Machine-learning estimates for real and hypothetical materials.

Calculations on a single magnesium impurity atom in bcc aluminum with ML-r2SCAN meta-GGA yield a heat of solution from its element of 0.29 eV.